Properties predicted by machine learning for possibly hypothetical materials (not simulated directly).

F-43m SiGe(110) on Cmc21 SrBi2Ta2O9(100)
functional: ML-r²SCAN+rVV10 with HSE06 band edges
VBO (SiGe − SrBi₂Ta₂O₉): 3.0 eV

hexagonal CdSe(0001)A/Sr₃V₂O₈(0001) stack
functional: ML-r²SCAN+rVV10 with HSE06 band edges
VBO (CdSe − Sr₃V₂O₈): 2.0 eV

Nb₂O₅(100)/KF(100) stack
functional: ML-r²SCAN+rVV10 with HSE06 band edges
VBO (Nb₂O₅ − KF): 1.6 eV

LiTa₃O₈(010)/TlErS₂(0001) stack
functional: ML-r²SCAN+rVV10 with HSE06 band edges
remark: 4f levels left out
VBO (LiTa₃O₈ − TlErS₂): -4.3 eV

SnO₂(100)/Cu₃VSe₄(100) stack
functional: ML-r²SCAN+rVV10 with HSE06 band edges
VBO (SnO₂ − Cu₃VSe₄): -2.8 eV

Cu₂O(111)/NdPdBi(110) stack
functional: ML-r²SCAN+rVV10 with HSE06 band edges
remark: 4f levels left out
VBO (Cu₂O − NdPdBi): -1.4 eV

SrO₂(001)/PbS(100) stack
functional: ML-r²SCAN+rVV10 with HSE06 band edges
VBO (SrO₂ − PbS): -1.8 eV

cubic HfO₂(111)/InSiTe₃(0001) stack
functional: ML-r²SCAN+rVV10 with HSE06 band edges
VBO (HfO₂ − InSiTe₃): -2.2 eV